# Output of a DFT surrogate (not first-principles results)

ML-HSE06 gives Rb4B9S9 (023) (space group P-1) (from the bulk band edges) an ionization potential (IP) of 5.6 eV. ML-HSE06 gives TlRh5S8 (131) (space group C2/m) (from the bulk band edges) an ionization potential (IP) of 5.8 eV. ML-HSE06 gives the (001) surface of BeZn2P2 (space group I-42d) (from the bulk band edges) an ionization potential (IP) of 4.8 eV. ML-r2SCAN predicts that the (001) surface of BaCrO4 (space group I41/a) (from the bulk band edges) has an ionization potential (IP) of 7.1 eV. ML-r2SCAN predicts that Pr2O2S (10-11) (space group P6_3/mmc) (from the bulk band edges) (remark: 4f levels left out) has an ionization potential (IP) of 5.0 eV. ML-r²SCAN+rVV10 gives Bi2TeSe2 (10-11) (space group R3m) (from the bulk band edges) an ionization potential (IP) of 5.3 eV. ML-HSE06 predicts that PbS2 (110) (space group C2/m) (from the bulk band edges) has an ionization potential (IP) of 5.5 eV. ML-r2SCAN predicts that the (100) surface of SeS (space group Pnn2) (from the bulk band edges) has an ionization potential (IP) of 5.5 eV. ML-HSE06 gives Ga5C3N (10-10) (space group P6_3/mmc) (from the bulk band edges) an ionization potential (IP) of 4.9 eV. ML-r²SCAN+rVV10 gives CsAgTcCl6 (10-12) (space group P-31c) (from the bulk band edges) an ionization potential (IP) of 6.4 eV. ML-r2SCAN gives Cd2Ti3O8 (20-1) (space group C2/m) (from the bulk band edges) an ionization potential (IP) of 7.1 eV. ML-HSE06 predicts that the (110) surface of TlSbF4 (space group P213) (from the bulk band edges) has an ionization potential (IP) of 7.3 eV. ML-HSE06 gives MgAl4O7 (100) (space group Cmcm) (from the bulk band edges) an ionization potential (IP) of 9.4 eV. ML-r²SCAN+rVV10 predicts that ZnHg2S3 (010) (space group Cmc2_1) (from the bulk band edges) has an ionization potential (IP) of 6.0 eV. ML-r²SCAN+U gives LiCrF6 (010) (space group Pna2_1) (from the bulk band edges) an ionization potential (IP) of 9.2 eV. ML-HSE06 gives NdVO3 (100) (space group Pnma) (from the bulk band edges) (remark: 4f levels left out) an ionization potential (IP) of 5.0 eV. ML-r²SCAN+rVV10 predicts that CsBrCl (111) (space group P1) (from the bulk band edges) has an ionization potential (IP) of 6.1 eV. ML-r2SCAN predicts that BiInO3 (01-13) (space group P-3) (from the bulk band edges) has an ionization potential (IP) of 6.0 eV. ML-HSE06 gives Sr4GeAs4 (11-1) (space group P2_1/c) (from the bulk band edges) an ionization potential (IP) of 3.4 eV. ML-HSE06 predicts that the (101) surface of Mg2CuO3 (space group Immm) (from the bulk band edges) has an ionization potential (IP) of 5.0 eV. ML-HSE06 predicts that the (001) surface of Y2SiO4(GeO3) (space group P-1) (from the bulk band edges) has an ionization potential (IP) of 7.8 eV. ML-r²SCAN+rVV10 predicts that Ba3Ca3Ge3Te4Se8 (001) (space group C2/m) (from the bulk band edges) has an ionization potential (IP) of 5.0 eV. ML-r²SCAN+rVV10 predicts that the (111) surface of Cs2MnCl6 (space group Fm-3m) (from the bulk band edges) has an ionization potential (IP) of 6.8 eV. ML-r2SCAN gives Al2Se3 (10-10) (space group P6_1) (from the bulk band edges) an ionization potential (IP) of 6.1 eV.